{"compound": "SrYF5", "space_group": "C2/c, no. 15", "system": "Mg on the Y site", "method": "ML-r2SCAN with HSE06 band edges", "remark": "further charges may be stable", "ε(-/0) − Ev [eV]": 2.79}
{"compound": "Zr4Sc8BMoCN9", "space_group": "Cmcm, no. 63", "method": "ML-r2SCAN meta-GGA", "predicted band gap [eV]": 0.00}
{"compound": "crystalline WC on amorphous HfSiO4 with 2 O/nm² between them", "method": "ML-r2SCAN meta-GGA", "remark": "a learned potential made the glass", "W_sep (unrelaxed) [J/m^2]": 1.53}
{"compound": "PtAs3Te6(12-32)", "space_group": "R3m, no. 160", "method": "ML-r2SCAN+rVV10", "γ_surf [J/m^2]": 0.34}
{"compound": "ScTi7", "space_group": "I4/mmm", "method": "ML-r2SCAN meta-GGA", "bulk modulus [GPa]": 96}
{"compound": "Mg4HgS5(10-1)", "space_group": "C2/m, no. 12", "method": "ML-r2SCAN+rVV10", "γ_surf [J/m^2]": 0.58}
{"compound": "K2Rh2NpSe6", "space_group": "C2/m", "method": "ML-r2SCAN meta-GGA", "ε∞": 8.5}
{"compound": "Li2Hf4Mo3Si3O24", "space_group": "C2, no. 5", "method": "ML-HSE06 hybrid DFT", "predicted band gap [eV]": 3.98}